# ML estimates

ML-DFT-r2SCAN gives Y2Sc2SiGeO (space group #131) an estimated band gap of 0.00 eV.

ML-DFT-r2SCAN gives Ni2Pd2Au (space group #147) an estimated band gap of 0.00 eV.

ML-r²SCAN+rVV10 gives In4GaAl3Se8I4Br4 (space group P3m1) an estimated band gap of 1.39 eV.

ML-DFT-r2SCAN gives V3Ga8 (space group #221) an estimated band gap of 0.00 eV.